GaSeO4Cl in C2/c, temp. 300 K by ML-r2SCAN -> lattice thermal conductivity without isotope scattering 3.12 W/(m·K)
AgAu2Zr2 in P4/mbm by ML-r2SCAN -> elastic shear modulus 47.7 GPa
Fd-3m LaRh2(110) on Fd-3m SrPd2(111) by ML-r2SCAN+rVV10 (remark: this method failed a lab check) -> interface separation energy 2.69 J/m^2
BeSr2As2 in Cmc21, (1 3 0) facet by ML-r2SCAN -> valence band maximum below the vacuum level 3.34 eV
non-crystalline Sn–As–Te–Se (7 at.% Sn, 53 at.% As, 24 at.% Te and 16 at.% Se) by ML-r2SCAN with HSE06's shift (remark: a learned potential made the glass; this method failed a lab check) -> predicted Tauc bandgap Eg 0.69 eV
ScBaKSi3O9 in P21/c by ML-r2SCAN -> effective mass (holes) 9.1 m_0
SiSnPPd5Pt in Cm, (5 1 -2) facet by ML-r2SCAN -> work function φ 4.81 eV
In0.5625Al0.125Ga0.3125As/InxGa1−xAs (x = 0.875) interface grown on InP(001) by ML-HSE06 with spin–orbit coupling (remark: this method failed a lab check) -> conduction-band offset (In0.875Ga0.125As minus In0.5625Al0.125Ga0.3125As) -0.25 eV